Crystal  Symmetry  Method  Result
Ba₄P₃  Pbam, #55  ML-r²SCAN+rVV10  elastic stiffness constant C66 18.3 GPa
Cu₈GaPd₃  Pm-3m, #221  ML-DFT-r2SCAN  r.m.s. Fermi speed 7.45 ×10⁵ m/s